Machine-learning estimates, not calculations

* baddeleyite-type HfO2, 1NN complex of an extra Ni atom between lattice sites with Se substituting for O: surrogate HSE06 binding energy (attraction positive) for Se_O(0) + Ni_i(-1) → Se_O–Ni_i(-1) 0.7 eV